These calculated values have been blurred a little, so none is exact.

According to approximate r²SCAN, the lowest energy found relative to the nearest pair (charge +2, 4.54 Å apart) for the Be–vacancy complex (Be_Ga–V_N) in wurtzite gallium mononitride equals about 1.1 eV.
For reference, the approximate r²SCAN lowest energy found relative to the nearest pair (charge 0, 4.54 Å apart) for the Al–As complex (Al_Ga–As_N) in alpha-gallium mononitride is about -0.16 eV.
Approximate r²SCAN puts the lowest energy found relative to the nearest pair (charge +2, 4.54 Å apart) for the Cd–vacancy complex (Cd_Ga–V_N) in wurtzite gallium mononitride at 0.92 eV.
For the N–W complex (N_O–W_In) in bixbyite diindium trioxide, approximate r²SCAN gives the lowest energy found relative to the nearest pair (charge +2, 3.83 Å apart) as about 0.89 eV.
Approximate r²SCAN predicts the lowest energy found relative to the nearest pair (charge -2, 3.35 Å apart) for a vacancy of Ge next to a vacancy of O in rutile GeO2 (P42/mnm) (remark: v_Ge–v_O can rearrange into a lower defect) to be 1.99 eV.
Q: What is the approximate r²SCAN lowest energy found relative to the nearest pair (charge -1, 3.42 Å apart) for the N–Si complex (N_O–Si_Ge) in quartz-type germanium(IV) oxide? A: -0.4 eV.
